Formula  Symmetry  Case  Theory  Remark  Transition level above valence band (+1/0) [eV]
Sr$_4$Cd$_2$Ni$_3$S$_9$  I4$_1$/acd, #142  Va$_{S}$ defect  ML-DD-RSH-CAM  further charges may be stable  1.7